# Surrogate-model predictions for known or invented materials

formula & space group & theory & remark & result \\
\hline
Al$_{0.3125}$Ga$_{0.6875}$As$_{0.75}$P$_{0.25}$/AlP heterojunction (substrate: GaP(001)) & - & ML-HSE06 + spin-orbit coupling & this method failed a lab check & VBO (Al$_{0.3125}$Ga$_{0.6875}$As$_{0.75}$P$_{0.25}$ relative to AlP) 1.0 eV \\
K$_{2}$Y$_{2}$CoO$_{4}$(010) & #36 & ML-r2SCAN & - & ionization potential 1.3 eV \\